A fitted model's guesses for possibly hypothetical materials (not calculations):

With an ML model of the study of adsorption in HSE06 (starting from r2SCAN's structures), we obtain for the (2 2 1) surface of TiSnC$_{2}$ [Cmmm] a DFT-HSE06 adsorption energy of atomic oxygen of -0.32 eV.

With ML-r2SCAN+rVV10 with HSE06 band edges, we obtain for I4/mmm MoSi2(001) on P21/m HfSe3(001) (remark: this method failed a lab check) an E$_{c}$ − E$_{F}$ at the interface of 0.20 eV.

With ML-r2SCAN with HSE06 band edges, we obtain for YGa2 on Si(110), with segregated F (remark: this method failed a lab check) an E$_{c}$ − E$_{F}$ at the interface of 0.37 eV.

Calculations on the Ba$_{3}$Au/a-ZrO$_{2}$ interface, with 7 O/nm² at the interface with ML-DFT-r2SCAN (remark: a learned potential made the glass; this method failed a lab check) yield an effective gate work function φ$_{m}$,eff of 3.64 eV.

With ML-r2SCAN+rVV10 with HSE06 band edges, we obtain for single-layer ZrS$_{2}$ on a PdBi$_{2}$ electrode (remark: this method failed a lab check) an E$_{c}$ − E$_{F}$ at the interface of 0.28 eV.

Calculations on the (1 0 0) surface of Ce$_{2}$ZrAs [Cmcm] with ML-DFT-r2SCAN yield a work function Φ of 2.92 eV.

With ML-r2SCAN+U+rVV10, we obtain for GeZrO$_{3}$ [R-3c] an E$_{f}$ of -2.61 eV/atom.

Calculations on the CdSSe (Se content 81.25%)/In$_{0.25}$Al$_{0.1875}$Ga$_{0.5625}$Sb heterojunction, pseudomorphic on GaSb(001) with ML-HSE06 with spin–orbit coupling (remark: this method failed a lab check) yield a band offset VBM(CdS$_{0.1875}$Se$_{0.8125}$) − VBM(In$_{0.25}$Al$_{0.1875}$Ga$_{0.5625}$Sb) of -1.51 eV.

With ML-r2SCAN+rVV10, we obtain for InGaAg$_{2}$Te$_{3}$Se [R3] a directionally averaged lattice thermal conductivity κ$_{l}$ at 300 K for a monoisotopic composition (Peierls–Boltzmann equation, r2SCAN) of 0.81 W m⁻¹ K⁻¹.

With ML-r2SCAN with HSE06 band edges, we obtain for a Tl$_{\mathrm{Pb}}$ center in PbMn$_{4}$O$_{7}$(SeO$_{3}$) [P1] (optimal growth conditions for forming the defect) (remark: further charges may be stable) a ΔH$_{f}$ (E$_{F}$ = E$_{VBM}$ + E$_{g}$/2) of 0.55 eV.

Calculations on a fcc Pd(110)/hexagonal WB$_{2}$(0001) stack with ML-r2SCAN+rVV10 (remark: this method failed a lab check) yield a work of separation of 5.20 J/m2.

With ML-DFT-r2SCAN, we obtain for Ba2Ge3Si [Imm2] a shear modulus μ of 25.2 GPa.